Within ML-r2SCAN with HSE06 band edges, the AuSn/GaAs(100) interface (remark: this method failed a lab check) is found to have an n-type barrier height of 0.74 eV.
Within ML-r2SCAN with HSE06 band edges, the V₃Si/c-BN(001) interface (remark: this method failed a lab check) is found to have an n-type barrier height of 3.18 eV.
Within ML-r2SCAN with HSE06 band edges, the ZrPd₃/GaP(100) interface (remark: this method failed a lab check) is found to have an n-type barrier height of 1.15 eV.
Within ML-r2SCAN with HSE06 band edges, YH2 on CdSe(0001) (remark: this method failed a lab check) is found to have an n-type barrier height of -0.50 eV.
Within ML-r2SCAN with HSE06 band edges, the Hf₂Si/diamond(111) interface (remark: this method failed a lab check) is found to have an n-type barrier height of 4.12 eV.
Within ML-r2SCAN with HSE06 band edges, the NiSi/AlGaN₂(101̄0) interface (remark: this method failed a lab check) is found to have an n-type barrier height of 1.60 eV.
the TaPd₃/ZnO(0001) interface was studied in ML-r2SCAN with HSE06 band edges (remark: this method failed a lab check), where its n-type barrier height equals -0.55 eV.
the Zr₃In/SiGe(110) interface was studied in ML-r2SCAN with HSE06 band edges (remark: this method failed a lab check), where its n-type barrier height equals 0.52 eV.
Within ML-r2SCAN with HSE06 band edges, NbCrN on 6H-SiC(000-1) (remark: this method failed a lab check) is found to have an n-type barrier height of 1.28 eV.
Within ML-r2SCAN with HSE06 band edges, the TiAl/6H-SiC(0001̄) interface (remark: this method failed a lab check) is found to have an n-type barrier height of 0.63 eV.
Within ML-r2SCAN with HSE06 band edges, the TiFe₂/Ge(111) interface (remark: this method failed a lab check) is found to have an n-type barrier height of 0.44 eV.
the PtCoO₂/AlGaN₂(0001̄) interface was studied in ML-r2SCAN with HSE06 band edges (remark: this method failed a lab check), where its n-type barrier height equals 2.66 eV.
Within ML-r2SCAN with HSE06 band edges, the NbGe₂/Ge(111) interface (remark: this method failed a lab check) is found to have an n-type barrier height of 0.61 eV.
Within ML-r2SCAN with HSE06 band edges, the PdGa₅/Si(111) interface (remark: this method failed a lab check) is found to have an n-type barrier height of 0.72 eV.
Within ML-r2SCAN with HSE06 band edges, the Zn/SiGe(110) interface (remark: this method failed a lab check) is found to have an n-type barrier height of 0.81 eV.
Within ML-r2SCAN with HSE06 band edges, the RhBi/GaN(0001) interface (remark: this method failed a lab check) is found to have an n-type barrier height of 0.49 eV.
Within ML-r2SCAN with HSE06 band edges, the Nb₂AlC/GaN(0001̄) interface (remark: this method failed a lab check) is found to have an n-type barrier height of 0.90 eV.
Within ML-r2SCAN with HSE06 band edges, the Ti₂In₅/Ga₂AsSb(001) interface (remark: this method failed a lab check) is found to have an n-type barrier height of 0.10 eV.
Within ML-r2SCAN with HSE06 band edges, the VSi₂/β-Ga₂O₃(001) interface (remark: this method failed a lab check) is found to have an n-type barrier height of 0.25 eV.
the YIr₂/3C-SiC(100) interface was studied in ML-r2SCAN with HSE06 band edges (remark: this method failed a lab check), where its n-type barrier height equals 0.65 eV.
Within ML-r2SCAN with HSE06 band edges, the BaSi₆/ZnS(001) interface (remark: this method failed a lab check) is found to have an n-type barrier height of 0.95 eV.
the TiSi₂/O-terminated diamond(100) interface was studied in ML-r2SCAN with HSE06 band edges (remark: this method failed a lab check), where its n-type barrier height equals 3.09 eV.
CuZn on Si(001), with segregated S was studied in ML-r2SCAN with HSE06 band edges (remark: this method failed a lab check), where its n-type barrier height equals 0.43 eV.
Within ML-r2SCAN with HSE06 band edges, the LaB₆/Si(110) interface, with interfacial B (remark: this method failed a lab check) is found to have an n-type barrier height of 0.57 eV.
Within ML-r2SCAN with HSE06 band edges, the TiGa₃/N-terminated diamond(100) interface (remark: this method failed a lab check) is found to have an n-type barrier height of 3.20 eV.
Within ML-r2SCAN with HSE06 band edges, the Rh₂Sn/InGaP₂(110) interface (remark: this method failed a lab check) is found to have an n-type barrier height of 0.88 eV.
the YAg/BeTe(001) interface was studied in ML-r2SCAN with HSE06 band edges (remark: this method failed a lab check), where its n-type barrier height equals 1.07 eV.
the Mg₅Ga₂/ZnO(0001) interface was studied in ML-r2SCAN with HSE06 band edges (remark: this method failed a lab check), where its n-type barrier height equals -0.48 eV.
the CaBi₂/3C-SiC(100) interface was studied in ML-r2SCAN with HSE06 band edges (remark: this method failed a lab check), where its n-type barrier height equals 0.32 eV.
ZrGe on InGaP2(001) was studied in ML-r2SCAN with HSE06 band edges (remark: this method failed a lab check), where its n-type barrier height equals 0.76 eV.
NiB on GaN(000-1) was studied in ML-r2SCAN with HSE06 band edges (remark: this method failed a lab check), where its n-type barrier height equals 0.49 eV.
ScRe2 on GaN(000-1) was studied in ML-r2SCAN with HSE06 band edges (remark: this method failed a lab check), where its n-type barrier height equals 0.09 eV.